Estimates, from a fitted model

For each compound: ML-estimated fundamental gap [eV]; ML-estimated Debye temperature θ_D [K]
RbSiTaS₅ = 2.0 225
Ba2MgFe2O6 = 2.4 388
AgBTe₂ = 2.1 193
copper palladium bromide (Cu₀.₁₅Pd₀.₈₅Br₂) = 1.5 131
CdSrGeSe₄ = 2.5 203
MnAgTl₂Sb₃O₁₀ = 2.1 316
chromium indium selenide (Cr₀.₁₂In₁.₈₈Se₃) = 1.6 182
AgBaRbGeSe₄ = 2.0 172
HgSn₂ZnK₄S₈ = 2.8 202
Fe1.9Cu0.1O3 = 2.2 562
aluminum gallium nitride (Al₀.₉₇Ga₀.₀₃N) = 6.0 941
Li6VS5Br = 2.3 326
F0.1Cl0.9MnSe2Sb = 1.6 192
Mo₂Cd₂N₃Cl₁₁ = 2.7 158
tin yttrium indium selenide (Sn₂YInSe₅) = 1.1 203
ZrS₁.₈₉Se₀.₁₁ = 1.7 274